{"formula": "Li5Rb2B7O14", "sg": "Ama2, No. 40", "xc": "ML-r²SCANh", "electronic permittivity": 2.35}
{"formula": "Ba6Te3Se2O", "sg": "P-1, No. 2", "xc": "ML-r²SCAN and r²SCAN+rVV10", "electronic permittivity": 5.10}
{"formula": "InAgTeSe", "sg": "I212121, No. 24", "xc": "ML-HSE", "electronic permittivity": 7.86}
{"formula": "Ni3ScCO3F7", "sg": "Cmcm, No. 63", "xc": "ML-HSE", "electronic permittivity": 2.52}
{"formula": "MoY3La3O12", "sg": "P21/c, No. 14", "xc": "ML-r²SCAN", "electronic permittivity": 4.62}
{"formula": "PaPd3K2S6", "sg": "Fmmm, No. 69", "xc": "ML-PBEsol+U", "electronic permittivity": 7.30}
{"formula": "Mg4Sb2O9", "sg": "P-3c1, No. 165", "xc": "ML-HSE", "electronic permittivity": 3.30}
{"formula": "LiInSe2", "sg": "I-42d", "xc": "ML-r²SCAN", "electronic permittivity": 5.32}
{"formula": "Cr2TiO8", "sg": "P2/c, No. 13", "xc": "ML-r²SCAN", "electronic permittivity by r2SCAN": 4.81}
{"formula": "KCd2I5", "sg": "P21/m", "xc": "ML-r²SCAN", "electronic permittivity": 4.01}
{"formula": "K4SeI2", "sg": "I41/amd, No. 141", "xc": "ML-r²SCAN", "electronic permittivity by r2SCAN": 2.76}
{"formula": "AlTe", "sg": "Cmcm", "xc": "ML-r²SCAN", "electronic permittivity by r2SCAN": 7.10}
{"formula": "Mg5NiO6", "sg": "P21, No. 4", "xc": "ML-HSE", "electronic permittivity": 3.26}
{"formula": "Sr5MgCo2Si2O13", "sg": "P4mm", "xc": "ML-HSE", "electronic permittivity": 3.85}
{"formula": "RuAl3Y9La3Se24", "sg": "Pm, No. 6", "xc": "ML-r²SCAN", "electronic permittivity": 7.74}
{"formula": "GaAl2P3", "sg": "Cmc21", "xc": "ML-r²SCAN", "electronic permittivity by r2SCAN": 8.01}
{"formula": "HgKRbGeTe4", "sg": "Pm, No. 6", "xc": "ML-r²SCAN", "electronic permittivity by r2SCAN": 6.97}
{"formula": "Al4As3P", "sg": "Pmmn, No. 59", "xc": "ML-r²SCAN and r²SCAN+rVV10", "electronic permittivity": 8.1}
{"formula": "ZnCd4S5", "sg": "I-4, No. 82", "xc": "ML-r²SCAN", "electronic permittivity": 5.51}
{"formula": "Si2O3", "sg": "R-3", "xc": "ML-r²SCAN and r²SCAN+rVV10", "electronic permittivity": 2.94}
{"formula": "TiSc2SrS6", "sg": "Pnma, No. 62", "xc": "ML-r²SCAN and HSE06", "electronic permittivity": 7.33}
{"formula": "B2O3", "sg": "C2/m, No. 12", "xc": "ML-PBE0", "electronic permittivity": 2.49}
{"formula": "InSr3SbTe3O15", "sg": "Pna21, No. 33", "xc": "ML-HSE", "electronic permittivity": 3.60}
{"formula": "TaPrAgRbO5", "sg": "P4/nmm, No. 129", "xc": "ML-HSE", "electronic permittivity": 3.65}
{"formula": "HfSi23O48", "sg": "C2/m, No. 12", "xc": "ML-r²SCAN", "electronic permittivity by r2SCAN": 2.49}
{"formula": "Na4Li2Co3Sn3O12", "sg": "P21", "xc": "ML-r²SCAN+U and HSE06", "electronic permittivity": 3.40}
{"formula": "AlIn32Sc15O72", "sg": "P3, No. 143", "xc": "ML-r²SCAN", "electronic permittivity by r2SCAN": 4.33}
{"formula": "Zn31GeO16S16", "sg": "Cm, No. 8", "xc": "ML-r²SCANh", "electronic permittivity": 4.88}
{"formula": "Sr3WN4", "sg": "Pmn21", "xc": "ML-HSE", "electronic permittivity": 4.41}
{"formula": "Tl2NiF6", "sg": "P-1, No. 2", "xc": "ML-HSE", "electronic permittivity": 3.20}
{"formula": "V2Ca2O7", "sg": "P-1, No. 2", "xc": "ML-HSE", "electronic permittivity": 3.57}
{"formula": "In2Ga2O11As2", "sg": "P321, No. 150", "xc": "ML-r²SCAN and r²SCAN+rVV10", "electronic permittivity": 3.44}